{"formula": "La2Mn3Si5", "sg": "P1", "xc": "ML-r²SCAN", "K_0 [GPa]": 87}
{"formula": "amorphous Sr50Zr27Hf23 oxynitride with 41% N", "xc": "ML-r²SCAN+rVV10", "remark": "a learned potential made the glass", "Young's modulus (Y) [GPa]": 81}
{"formula": "BaMnOs₃As₄", "sg": "P2₁/m, #11", "xc": "ML-r²SCAN", "formation energy from the elements [eV atom⁻¹]": -0.37}
{"formula": "Cs₂RbNb₃W₃O₁₅F₆", "sg": "P2/c, #13", "xc": "ML-r²SCAN+rVV10", "average electron effective mass [m_e]": 2.04}
{"formula": "Nb₃Tl₂H₆ICl₂₄", "sg": "P1, #1", "xc": "ML-r²SCAN+rVV10", "average electron effective mass [m_e]": 13.1}
{"formula": "SrSnO₃/PbHfO₃ (substrate: NdGaO₃(001))", "xc": "an ML model of a dielectric-dependent hybrid+SOC", "remark": "this method failed a lab check", "valence-band offset (SrSnO₃ minus PbHfO₃) [eV]": -1.62}
{"formula": "Lu2MnGa", "sg": "Fm-3m", "case": "(210) surface", "xc": "ML-r²SCAN+rVV10", "E_vac − E_F [eV]": 3.50}
{"formula": "orthorhombic Zn₂SnO₄ (001) [spinel (100)]/monoclinic SrGa₄O₇ (100) interface", "xc": "ML-r²SCAN+rVV10 with HSE06 band edges", "valence-band offset (Zn₂SnO₄ minus SrGa₄O₇) [eV]": 0.27}